Within ML-r²SCAN+D3, a-Te47Sb24S15Si14 (remark: a learned potential made the glass) is found to have a predicted band gap (tail states excluded) of 1.4 eV.
Y2Cu2Ag [No. 127] was studied in ML-r²SCAN+rVV10, where its plasma energy equals 4.1 eV.
Within ML-HSE06 hybrid DFT, HgAl2SiSb4 [No. 14] is found to have a predicted VBM–CBM gap of 1.0 eV.
the ScPd3/Si(001) interface, with S segregation was studied in ML-r2SCAN meta-GGA, where its interface energy equals 0.0 J m⁻².
Within ML-r2SCAN meta-GGA, the (110) surface of MnFeCoNi [F-43m] is found to have a work function φ of 4.7 eV.
Y3Zn2Ga9 [Immm] was studied in ML-r2SCAN meta-GGA, where its predicted VBM–CBM gap equals 0.0 eV.
Within ML-r²SCAN with HSE06 band edges, a Mo_Te center in β-BaMo2TeO9 (remark: further charges may be stable) is found to have a (0/-) defect level above the top of the valence band of 3.4 eV.
Within ML-r2SCAN meta-GGA, Zr2Sb2O7 [No. 15] is found to have a clamped-ion dielectric permittivity ε(∞) of 5.1.
TlSr2YCu2O7 [No. 123] was studied in ML-HSE06 hybrid DFT, where its clamped-ion dielectric permittivity ε(∞) equals 4.8.
MgCu [No. 59] was studied in ML-r2SCAN meta-GGA, where its bulk elastic modulus equals 74 GPa.
Within ML-r²SCAN+rVV10 with HSE06 band edges, the fcc Au(111)/cubic Mg2Ge(111) interface (remark: this method failed a lab check) is found to have a Schottky barrier Φ_n of 0.2 eV.
Within ML-r²SCAN+rVV10 with HSE06 band edges, rhombohedral RbErS2(10-14) with a hexagonal AgCoO2(0001) overlayer (remark: 4f levels left out) is found to have a valence-band edge of AgCoO2 above that of RbErS2 of 1.0 eV.